Predictions of a model fitted to DFT for known or invented materials (not simulated directly).

Calculations on CaGa₂O₃S (Imm2) with ML-r2SCAN yield an electronic permittivity by r2SCAN of 3.7.
With ML-r2SCAN, we obtain for Au2CrSi (P4mm) an energy of formation of 0.0 eV per atom.
Calculations on Ge₂Zn₂₁P₆ (Fm3̄m) with ML-r2SCAN yield a shear modulus of 29 GPa.
Calculations on a sulfur-on-cadmium antisite defect in CdZn₂S₃ (Fdd2) with ML-DD-RSH-CAM (remark: further charges may be stable) yield a transition level above valence band (+1/0) of 1.1 eV.
Calculations on SiO₂/HfO₂ (amorphous, oxide dipole layer with Sc/Te = 50/50) with ML-r2SCAN (remark: a learned potential made the glass; this method failed a lab check; the HfO2 is largely crystalline) yield a threshold shift of -0.48 V.
Calculations on K₂YCrBr₆ (P2₁/c) with ML-r2SCAN+U+rVV10 yield a predicted band gap of 0.8 eV.
Calculations on Au in dilute solid solution in body-centered cubic W with ML-r2SCAN yield a heat of solution from its element of 2.0 eV.
With ML-r2SCAN with HSE06's shift, we obtain for a-Hf₀.₇₄Al₀.₂₆O₁.₆₈N₀.₁₂₆ (remark: a learned potential made the glass; this method failed a lab check) a predicted Tauc gap of 4.7 eV.